The point defect V_O⁰ in orthorhombic FeHf(BO3)2 [Pnn2] (O-rich) was studied in ML-r2SCAN+U, where its defect formation energy equals 6.59 eV.
Within ML-DFT (r2SCAN), rhombohedral ScZr3Al8 [R3m] is found to have an E_form of -0.57 eV/atom.